Estimated by a model fitted to DFT

compound & space group & system & theory & result \\
\hline
ZnO & P63mc & vacancy-mediated Sr diffusion, wurtzite, on Zn's site, paired with a vacancy of Zn, charge -2 & estimated r2SCAN & energy barrier for diffusion (excluding formation) 1.42 eV \\
4H-SiC & - & -1 state of F on the C site paired with a C vacancy & estimated r2SCAN & migration barrier 3.73 eV \\